Estimates, from a fitted model

# ML-estimated bandgap [eV]; ML-estimated hardness H [HV]; ML-estimated room-temperature thermal conductivity [W/(m K)]; ML-estimated T_m [kelvins]
NaIn2AgSb2Se7 | 1.32 114 0.450 920
CuGa$_{0.37}$In$_{0.63}$Te$_2$ | 1.11 212 3.37 1100
Cu$_2$GeSe$_{0.4}$S$_{2.6}$ | 1.53 335 1.32 1100
BaCu$_2$GeS$_2$Se$_2$ | 2.24 331 0.79 1200
Zn$_3$As$_{1.7}$Sb$_{0.3}$ | 0.70 254 2.10 1200
Ba2GdIn0.9Ga0.1Se5 | 2.25 230 0.73 1500
Ag$_3$GdI$_6$ | 2.59 74 0.330 770
O$_{20}$PPd$_3$Sr$_{13}$V | 2.05 680 1.81 1900
LiAl$_{0.6}$B$_{14}$Ni$_{0.4}$ | 1.52 3294 19.2 2000
Sn$_{0.9}$Ge$_{0.1}$Ba$_2$ | 0.51 114 0.55 1300
Ba6In2GeSe11 | 2.12 240 0.60 1400
Si$_{0.94}$Ga$_{0.06}$Te | 1.02 228 2.57 930
Cl$_{12}$EuRb$_3$Sn$_3$ | 2.72 69 0.486 650
CsH$_{0.25}$Br$_{0.75}$ | 5.52 41.8 0.57 760
O$_{16}$Sr$_3$Ta$_2$Ti$_4$ | 3.47 759 1.47 1900
Ag$_2$BaS$_3$SeSn | 1.70 158 0.479 1200
CuO$_3$SbTl$_2$ | 1.55 203 0.94 850
In$_{0.09}$Ga$_{0.91}$As$_{0.9}$P$_{0.1}$ | 1.42 640 7.7 1300
PS$_{0.2}$Se$_{1.8}$ | 2.29 96 1.77 630
Fe$_2$Te$_{0.95}$Se$_{0.05}$O$_6$ | 2.38 938 12.1 1500
YCuOSe$_{0.9}$S$_{0.1}$ | 2.57 377 1.92 1700
Mg$_5$RhTe$_4$ | 1.80 251 2.97 1400
tetragonal Eu$_{0.5}$Ca$_{0.5}$HI (P4/nmm, No. 129) | 2.46 176 1.64 1100
Sr4V2(Te2O7)3 | 2.90 356 1.20 1200
Sr3Bi(AsO4)3 | 3.55 395 1.37 1400
As$_3$BrO$_{10}$Sr$_3$ | 4.68 334 1.75 1500
ZnAl0.8In0.2AsS (R3m) | 2.31 414 4.72 1600
Cs2Nd2Ti3S10 | 1.24 246 0.60 1400
ZnSe$_{0.9}$S$_{0.1}$ | 2.65 155 6.3 1700
Ga$_3$K$_3$S$_{20}$Sn$_7$ | 2.61 225 1.12 1000
Zn2InAgSe4 | 1.42 165 1.80 1300
Cd$_2$Cl$_7$K$_3$ | 5.03 38.0 0.99 750